Estimates, from a fitted model

# ML-estimated band gap [eV]; ML-estimated thermal conductivity [W/(cm K)]
Sr2Sc2Ga4Se11 = 2.11, 0.0077
TmPS4 = 3.00, 0.0211
Ba3Sc2(PO4)4 = 5.77, 0.0211
Mn0.9Mg0.1F2 [P42/mnm] = 9.01, 0.0430
ScVO3 [R3c] = 1.67, 0.076
Ge0.67Zr0.33O2 [P42/mnm] = 4.91, 0.155
CaB2Fe2O7 = 2.29, 0.067
Ba3Ti2Mo3O16 = 3.25, 0.0204
SrGdNaO3 = 5.54, 0.0229
CdSiAg2S4 = 2.72, 0.0056
K2Cu2TiSe4 = 1.73, 0.0109
NaSc1.02Sb0.98O4 = 4.19, 0.0335
RbHgCClO3 [P-6m2] = 3.78, 0.0104
Ba0.95Fe2Te0.05P2 = 0.41, 0.0394
Cu2Zn0.94Mn0.06GeSe4 = 1.40, 0.0291
BaMnGeSe4 = 2.09, 0.0099
Ba2PrInSe5 = 2.23, 0.0067
CuBi0.7Ga0.3OCl2 = 1.85, 0.0056
La0.99Y0.01NbO4 = 4.38, 0.0280
Bi3H6Ti3Mo3O14 = 1.53, 0.0275
Na2TiS3 = 1.84, 0.0131
Ta0.2Nb0.8O2 = 0.39, 0.0245
Pb0.37Ge0.63Se [Fm-3m] = 0.47, 0.0088
YCuSe2 = 1.84, 0.0147
Sb0.05As0.95S = 2.14, 0.0123
Cu2GeSe0.47S2.53 = 1.53, 0.0135
Na4CaAs2 = 1.40, 0.0192
Eu3In2As4 = 0.29, 0.0196
BaGa2PbSe6 = 2.01, 0.00470
SnH2 = 3.60, 0.074
HfZrGeTe4S2 = 0.65, 0.0110
Na2La2Sc2Zn4O11 = 4.02, 0.0242